Learned estimates of DFT results for real and hypothetical materials

At the ML-G0W0 with spin-orbit coupling level, Mo6Ag4Hf2Li6O27 (C2) shows a predicted bandgap of 4.0 eV.
At the ML-DFT-HSE06 level, GeZrO3 (R-3) shows a predicted bandgap of 3.1 eV.
According to ML-DFT-HSE06, TiUIBr2 (C2/m) has a predicted bandgap of 1.1 eV.
According to ML-DFT-HSE06, SrLa3Ni2O8 (Amm2) has a predicted bandgap of 0.1 eV.
At the ML-DFT-HSE06 level, Zn2MgRb2B2H10 (Cc) shows a predicted bandgap of 4.7 eV.
At the ML-DFT-HSE06 level, AgCuGeS3 (Cc) shows a predicted bandgap of 1.2 eV.
At the ML-DFT-HSE06 level, CsCuCdF6 (P1) shows a predicted bandgap of 3.3 eV.
According to ML-DFT-HSE06, TiCs2Br2Cl4 (I4/mmm) has a predicted bandgap of 3.1 eV.